Rough figures, taken from calculations and perturbed at random.

Approximate HSE06 with spin–orbit coupling puts the segregation energy with respect to a bulk site for P substituting for Si in atomic plane 3 of the interface between amorphous Ti0.62(Si,Ge)0.38 and Si0.5Ge0.5 (site 1, coordinated by 1 Ge and 3 Si, sample 2) at about -0.86 eV.
Based on approximate r2SCAN (Ansatz, on VASP's structure), the segregation energy with respect to a bulk site for Al_Ge at the a-Ti0.62(Si,Ge)0.38/Si0.5Ge0.5 contact (plane 4, site 4, 2 Ge + 2 Si neighbours, sample 2) is estimated at -0.23 eV.
For the indium dopant replacing silicon at site 1 of atomic plane 4 (coordinated by 4 Si) at the interface between silicon and amorphous Mo0.33Si0.67, sample 4, we find the approximate r2SCAN (VASP, relaxed, spin orbit: False) segregation energy with respect to a bulk site to be about -0.34 eV.
The segregation energy with respect to a bulk site that approximate r2SCAN (VASP, unrelaxed, cutoff ev: 500, datasets: semicore) assigns to substitutional S on the Si site (site 1, 3 Ge and 1 Si neighbors) in the film of an amorphous Ti0.50(Si,Ge)0.50 contact on Si0.5Ge0.5 (wide sample 6) is -1.3 eV.
Based on approximate r2SCAN (VASP, relaxed), the segregation energy with respect to a bulk site for P for Ge in plane 1 (site 4, with 1 Ti, 1 Ge and 2 Si as neighbours) at a contact of amorphous Ti0.50(Si,Ge)0.50 on Si0.5Ge0.5, sample 15 is estimated at -1.03 eV.
For the segregation energy with respect to a bulk site for Ga substituting for Si in atomic layer 1 of the interface between amorphous Ti0.50Si0.50 and Si (site 3, coordinated by 2 Ti and 3 Si, sample 15), the approximate r2SCAN (Ansatz, on VASP's structure) value is about -0.87 eV.
Approximate r2SCAN (VASP, relaxed) predicts the segregation energy with respect to a bulk site for Ga substituting for Si in atomic plane 1 of the interface between amorphous Ti0.50(Si,Ge)0.50 and Si0.5Ge0.5 (site 1, coordinated by 2 Ge and 2 Si, sample 13) to be about -0.2 eV.
